Estimates for ideal, clean interfaces

When cubic LaCd (111) on cubic Na2S (111) is calculated with ML-r2SCAN+rVV10 (remark: this method failed a lab check: work of separation), the work per unit area to separate the interface into two free surfaces is 0.7 J m-2.
When cubic SrTl (110) on hexagonal Zr5Al3C (10-10) is calculated with ML-r2SCAN+rVV10, the work per unit area to separate the interface into two free surfaces is 1.9 J m-2.
We ran ML-r2SCAN+rVV10 on monoclinic TaSb2 (20-1) on cubic NaF (100) (remark: this method failed a lab check: work of separation) and found that its work per unit area to separate the interface into two free surfaces is 0.2 J m-2.
We ran ML-r2SCAN+rVV10 on tetragonal InBi (102) on fcc Pt (111) and found that its work per unit area to separate the interface into two free surfaces is 2.2 J m-2.
We ran ML-r2SCAN+rVV10 on orthorhombic Ag2BaSnSe4 (010) on cubic GaAs (111)A and found that its work per unit area to separate the interface into two free surfaces is 1 J m-2.
When Pm-3m ErMg(111) on R-3m RbTmS2(10-14) is calculated with ML-r2SCAN+rVV10 (remark: this method failed a lab check: work of separation), the work per unit area to separate the interface into two free surfaces is 1.4 J m-2.
We ran ML-r2SCAN+rVV10 on Im-3m Nb(111) on Cmcm NbB(010) and found that its work per unit area to separate the interface into two free surfaces is 4.6 J m-2.
We ran ML-r2SCAN+rVV10 on C15 YRh2 (111) on cubic YMg (110) and found that its work per unit area to separate the interface into two free surfaces is 2.9 J m-2.
When orthorhombic PdGe (111) on hexagonal Hf (0001) is calculated with ML-r2SCAN+rVV10, the work per unit area to separate the interface into two free surfaces is 3.9 J m-2.
When bcc Cr (100) on tetragonal BiOI (001) is calculated with ML-r2SCAN+rVV10 (remark: this method failed a lab check: work of separation), the work per unit area to separate the interface into two free surfaces is 0.5 J m-2.
We ran ML-r2SCAN+rVV10 on tetragonal BaNb7O9 (001) on rock-salt TbAs (100) and found that its work per unit area to separate the interface into two free surfaces is 1.7 J m-2.
We ran ML-r2SCAN+rVV10 on cuprite Cu2O (111) on trigonal HfS2 (0001) and found that its work per unit area to separate the interface into two free surfaces is 0.7 J m-2.
When rock-salt ErAs (100) on cubic Ir (100) is calculated with ML-r2SCAN+rVV10, the work per unit area to separate the interface into two free surfaces is 3.3 J m-2.
When Pnma MoGe2(001) on P-3m1 Ag2F(01-11) is calculated with ML-r2SCAN+rVV10, the work per unit area to separate the interface into two free surfaces is 2.3 J m-2.
We ran ML-r2SCAN+rVV10 on tetragonal BiOBr (001) on tetragonal Cu2ZnSnSe4 (100) and found that its work per unit area to separate the interface into two free surfaces is 0.3 J m-2.
When P42/mnm MoO2(101) on Fm-3m CaF2(111) is calculated with ML-r2SCAN+rVV10 (remark: this method failed a lab check: work of separation), the work per unit area to separate the interface into two free surfaces is 1.1 J m-2.